amorphous Ta<sub>0.52</sub>W<sub>0.37</sub>Mg<sub>0.11</sub>O<sub>2.52</sub> | ML-r²SCAN+rVV10 (remark: a learned potential made the glass) | Young's modulus: 61 GPa